Estimates, from a fitted model

ML-estimated index of refraction (Ca(GeN)2): 2.88
ML-estimated index of refraction (tetragonal RbLi2PO4 (I-42d)): 1.55